At the ML-r2SCAN+rVV10 level, Fm-3m Rb2O(111) on Fm-3m BaF2(111) (remark: this method failed a lab check) shows a work of separation of 0.2 J/m².
According to ML-DFT (r2SCAN), Hf5C3Bi2 (Ia-3) has a formation energy of -0.7 eV per atom.